Machine-learning estimates, not calculations

rhombohedral LaAlO₃(011̄2) with a Ca(100) overlayer by ML-r2SCAN+rVV10 (remark: this method failed a lab check: work of separation) → work of separation 1.2 J/m²
NbB₂(0001) with a HfW₂(111) overlayer by ML-r2SCAN+rVV10 → work of separation 7.4 J/m²
P-3m1 SiTe2(0001) on P63/m Nb3Se4(10-10) by ML-r2SCAN+rVV10 → work of separation 1.3 J/m²
P63/mcm Hf5Ge3(10-10) on I4/mcm Mo2B(001) by ML-r2SCAN+rVV10 → work of separation 4.7 J/m²
R-3m Y2C(0001) on I-42d CuInS2(101) by ML-r2SCAN+rVV10 (remark: this method failed a lab check: work of separation) → work of separation 2.6 J/m²
Sn(100) on MgB2(10−11) (aluminium diboride structure) by ML-r2SCAN+rVV10 (remark: this method has passed no lab check, and failed one on pairs that react) → work of separation 1.6 J/m²
Pnnm CaBr2(110) on Pnma SrCO3(001) by ML-r2SCAN+rVV10 → work of separation 0.3 J/m²
YPt₃(111) with a SrHg(111) overlayer by ML-r2SCAN+rVV10 → work of separation 2.5 J/m²
Fm-3m Rh(100) on P4/nmm ZrSiSe(001) by ML-r2SCAN+rVV10 → work of separation 2 J/m²
LiCl(100) with a FeNi₃(110) overlayer by ML-r2SCAN+rVV10 (remark: this method failed a lab check: work of separation) → work of separation 0.6 J/m²
LaSn₃(110) with a TaP(103) overlayer by ML-r2SCAN+rVV10 → work of separation 1.6 J/m²
Al(111) with a CoGe(110) overlayer by ML-r2SCAN+rVV10 → work of separation 3.2 J/m²
P42/mnm MnF2(101) on R-3m SrNiF6(11-20) by ML-r2SCAN+rVV10 → work of separation 0.5 J/m²
P63/mmc Cr2AlC(0001) on P63/mmc Li3P(10-10) by ML-r2SCAN+rVV10 (remark: this method failed a lab check: work of separation) → work of separation 2 J/m²
Zn(0001) on an AlN(101̄0) (wurtzite structure) substrate by ML-r2SCAN+rVV10 (remark: this method failed its lab check) → work of separation 1.5 J/m²
Fm-3m Pt(100) on F-43m TiCoSb(100) by ML-r2SCAN+rVV10 (remark: this method failed a lab check: work of separation) → work of separation 4 J/m²
Mg(0001) on a SiC(101̄0) (4H structure) substrate by ML-r2SCAN+rVV10 (remark: this method failed its lab check) → work of separation 2.4 J/m²
Zr(0001) on an OsB₂(110) (ruthenium diboride structure) substrate by ML-r2SCAN+rVV10 (remark: this method has passed no lab check, and failed one on pairs that react) → work of separation 5.1 J/m²
C2/m TaSb2(001) on I4/mcm Nb5Si3(110) by ML-r2SCAN+rVV10 → work of separation 3.7 J/m²
PrOI(001) with a Rh(111) overlayer by ML-r2SCAN+rVV10 (remark: this method failed a lab check: work of separation) → work of separation 0.6 J/m²
KNdTe₂(0001) with a Fe(111) overlayer by ML-r2SCAN+rVV10 (remark: this method failed a lab check: work of separation) → work of separation 0.2 J/m²
Amm2 BaTiO3(010) on Pnma Sb2Se3(100) by ML-r2SCAN+rVV10 → work of separation 0.5 J/m²
PtTe(0001) with a CoPt(101) overlayer by ML-r2SCAN+rVV10 → work of separation 1.6 J/m²
Pt₅Se₄(001) with a LuIr₂(110) overlayer by ML-r2SCAN+rVV10 → work of separation 2.5 J/m²